Machine-learning estimates, not calculations

When PbF$_2$(110) (Fm$\bar{3}$m) on AgGaS$_2$(101) (I$\bar{4}$2d) is calculated with ML-estimated r2SCAN+rVV10, the interface separation energy is 0.67 J/m2.

When TiGa$_3$(112) (I4/mmm) on CaZnF$_4$(001) (I4$_1$/a) is calculated with ML-estimated r2SCAN+rVV10 (remark: this method failed a lab check: work of separation), the interface separation energy is 0.88 J/m2.

We ran ML-estimated r2SCAN+rVV10 on Sr(111) on Li3PO4(010) (lithiophosphate structure) (remark: this method failed a lab check: a work of adhesion's change between two substrates) and found that its work of interfacial separation per unit area is 0.44 J/m2.

When MnPt(101) (P4/mmm) on YB$_2$(11$\bar{2}$0) (P6/mmm) is calculated with ML-estimated r2SCAN+rVV10, the interface separation energy is 3.03 J/m2.

We ran ML-estimated r2SCAN+rVV10 on Pm-3m AuZn(110) on Fm-3m YN(100) (remark: this method failed a lab check: work of separation) and found that its interface separation energy is 1.41 J/m2.

We ran ML-estimated r2SCAN+rVV10 on CaS(100) (Fm$\bar{3}$m) on SrS$_2$(112) (I4/mcm) and found that its interface separation energy is 0.51 J/m2.

When NbGa$_3$(001) (I4/mmm) on Hf(10$\bar{1}$0) (P6$_3$/mmc) is calculated with ML-estimated r2SCAN+rVV10, the interface separation energy is 3.75 J/m2.

We ran ML-estimated r2SCAN+rVV10 on Im-3m W(110) on P213 ZrOS(100) (remark: this method failed a lab check: work of separation) and found that its interface separation energy is 2.72 J/m2.

We ran ML-estimated r2SCAN+rVV10 on Fd-3m YPt2(110) on P63/mcm Hf5Si3(10-10) and found that its interface separation energy is 4.77 J/m2.

We ran ML-estimated r2SCAN+rVV10 on TiIr$_3$(111) (Pm$\bar{3}$m) on Na$_2$Se(111) (Fm$\bar{3}$m) (remark: this method failed a lab check: work of separation) and found that its interface separation energy is 0.8 J/m2.

We ran ML-estimated r2SCAN+rVV10 on Pm-3m MgPd(111) on Pm-3m VTc(100) and found that its interface separation energy is 3.74 J/m2.

When CdP$_2$(100) (Pna2$_1$) on ScTaO$_4$(110) (P2/c) is calculated with ML-estimated r2SCAN+rVV10, the interface separation energy is 0.48 J/m2.

We ran ML-estimated r2SCAN+rVV10 on Y(0001) on TiSi(210) (FeB structure) (remark: this method has passed no lab check, and failed one on pairs that react) and found that its work of interfacial separation per unit area is 2.55 J/m2.

We ran ML-estimated r2SCAN+rVV10 on HfSe$_3$(10$\bar{1}$) (P2$_1$/m) on Sb$_2$TeSe$_2$(0001) (R3m) and found that its interface separation energy is 0.29 J/m2.

We ran ML-estimated r2SCAN+rVV10 on Pm-3n Mo3Si(100) on Fm-3m SrTe(100) (remark: this method failed a lab check: work of separation) and found that its interface separation energy is 1.4 J/m2.

We ran ML-estimated r2SCAN+rVV10 on SrNbO$_3$(010) (Pnma) on SrO(100) (Fm$\bar{3}$m) (remark: this method failed a lab check: work of separation) and found that its interface separation energy is 1.48 J/m2.